Calculated results with some random noise added

crystal  space group  system  method  remark  result
zinc-blende GaP  -  Zn occupying one Ga site in the first coordination shell of the Ga monovacancy  approximate HSE06  Zn_Ga–v_Ga can rearrange into a lower defect; v_Ga can rearrange into a lower defect  complex binding energy, Zn_Ga(-1) + v_Ga(-2) → Zn_Ga–v_Ga(-3) -0.75 eV
monoclinic HfO2  -  nearest-neighbour pair of interstitial Cu and In occupying one Hf site  approximate HSE06  the host may rearrange around In_Hf–Cu_i(-2)  fixed-charge binding energy for In_Hf(-1) + Cu_i(-1) → In_Hf–Cu_i(-2) 0.46 eV
β-Ga2O3  C2/m  Si on Ga's site next to interstitial O  approximate HSE06  -  binding energy (positive if they attract) (between neutral defects) 1.1 eV
monoclinic ZrO2  -  N on O's site next to Ta on Zr's site  approximate HSE06  N_O–Ta_Zr(+8) may not be converged  binding energy with the Fermi level at the host's own trapped hole's level -0.86 eV
zinc-blende GaAs  -  Te at a site normally held by As next to the In_Ga substitutional defect  approximate HSE06  -  binding energy of the complex formed via In_Ga(0) + Te_As(+1) → In_Ga–Te_As(+1) 0.2 eV
hexagonal GaN  -  Mg occupying one Ga site and the Sn_Ga substitutional defect side by side  approximate HSE06  -  binding energy (Fermi level at mid-gap) 0.47 eV
4H-SiC  -  Ge_Si-V_C pair  approximate HSE06  -  energy released by the reaction Ge_Si(0) + v_C(0) → Ge_Si–v_C(0) 0.44 eV
MgO  Fm-3m  Ga on the Mg sublattice adjacent to Sc at a site normally held by Mg  approximate HSE06  -  binding energy associated with Ga_Mg(+1) + Sc_Mg(+1) → Ga_Mg–Sc_Mg(+2) -1.1 eV
wurtzite AlN  P63mc  B at an Al site paired with Hf replacing an Al atom  approximate HSE06  -  complex binding energy for total charge +1 0.33 eV
α-Al2O3  -  Mg at a site normally held by Al as a nearest neighbour of one Hf atom in place of a host Al atom  approximate HSE06  some electrons of Hf_Al(-2) may be the host's own  Fermi-level-dependent binding energy at the conduction band's bottom -0.7 eV
c-Si  -  complex of C in place of one Si atom and Te replacing a Si atom  approximate HSE06  -  binding energy of the complex formed via C_Si(0) + Te_Si(+1) → C_Si–Te_Si(+1) 0.24 eV
rhombohedral LaAlO3  -  Sr at a site normally held by La with the Sr-on-La substitution as its nearest neighbour  approximate HSE06  the host may rearrange around Sr_La–Sr_La(+1)  complex binding energy for total charge +1 -0.02 eV
h-BN  P63/mmc  Si on B's site next to Si on B's site  approximate HSE06  -  E_B (neutral) 0.78 eV